ML-DFT-r2SCAN predicts that Ca₄Ga(CN₂)N₃ (100) (space group P2₁/c) (from the bulk band edges) has an E_vac − E_VBM of 3.79 eV. ML-DFT-r2SCAN predicts that YbP₅O₁₄ (010) (space group C2/c) (from the bulk band edges) has an E_vac − E_VBM of 9.01 eV. ML-DFT-r2SCAN gives the (100) surface of lead metagermanate (PbGeO₃) (space group Cmc2₁) (from the bulk band edges) an E_vac − E_VBM of 6.32 eV. ML-DFT-HSE06 predicts that the (001) surface of Li2Se2O6·2H2O (space group Pnma) (from the bulk band edges) has an E_vac − E_VBM of 8.29 eV.